crystal, symmetry, case, functional, κph [W/(m K)]
K2GeSiS4, Fddd, at 300 K, ML-r²SCAN+rVV10, 0.76
CeGaPdClO3F7, P42mc, at 300 K, ML-r²SCAN+rVV10, 1.47
Li5NBr2, R-3m, at 300 K, ML-DFT-r2SCAN, 1.91
NaHoO2, P21/c, at 300 K, ML-DFT-r2SCAN, 5.8
Zr3Ti9Pb2O26, P2/m, at 300 K, ML-DFT-r2SCAN, 1.88
Ba2Cu2Cd2Se5, C2/m, at 300 K, ML-DFT-r2SCAN, 0.96
BaBr2 (barium bromide), P-3m1, at 300 K, ML-r²SCAN+rVV10, 1.29
AcOF (actinium oxyfluoride), P4/nmm, at 300 K, ML-DFT-r2SCAN, 7.1
Sr6Ca6HfSe3S11, P-1, at 300 K, ML-DFT-r2SCAN, 4.4
MgZnTc3O8, R3m, at 300 K, ML-r²SCAN+U, 14.1
GaNbO4, P2/c, at 300 K, ML-DFT-r2SCAN, 7.7
KPrPbSe4, P21, at 300 K, ML-r²SCAN+rVV10, 0.75
BaMg2P2, P-3m1, at 300 K, ML-r²SCAN+rVV10, 7.0
FrKTi4Ga2O12, C2/c, at 300 K, ML-DFT-r2SCAN, 2.89
CuGeS3, P-1, at 300 K, ML-r²SCAN+U, 5.2
Te2As2Rh2S5, C2/m, at 300 K, ML-DFT-r2SCAN, 7.4
MnZrF6 (manganese hexafluorozirconate), R-3, at 300 K, ML-r²SCAN+U, 1.56
CaSr3(CO3)4, R32, at 300 K, ML-DFT-r2SCAN, 1.14
Cd4SSe3, R3m, at 300 K, ML-r²SCAN+rVV10, 5.3
La4Al3Ag3TeS11, P21212, at 300 K, ML-DFT-r2SCAN, 0.78
Li4InBi3Te6Se2, R-3m, at 300 K, ML-r²SCAN+rVV10, 0.98
SnSiSe4, P-42c, at 300 K, ML-r²SCAN+rVV10, 2.04
In9Ag3As6Se2S4, P-421m, at 300 K, ML-r²SCAN+rVV10, 1.22
Li4P2O7, P21/c, at 300 K, ML-DFT-r2SCAN, 5.4
DySbS, Pnma, at 300 K, ML-DFT-r2SCAN, 4.2
BaCu2GeSe2S2, C2, at 300 K, ML-r²SCAN+rVV10, 1.19
CaCdTeO, P21, at 300 K, ML-DFT-r2SCAN, 1.70
Ba4Ca2In3P7, P42/mnm, at 300 K, ML-r²SCAN+rVV10, 1.57
Sc5V3N2O15, P63cm, at 300 K, ML-r²SCAN+U, 2.70
Hf2ZrRh4Sb4, I-42m, at 300 K, ML-DFT-r2SCAN, 9.3
Ba2Pd(HSeO3)2(SeO3)2, P-1, at 300 K, ML-DFT-r2SCAN, 1.36
LiCuAsO4, P42/m, at 300 K, ML-r²SCAN+U, 5.6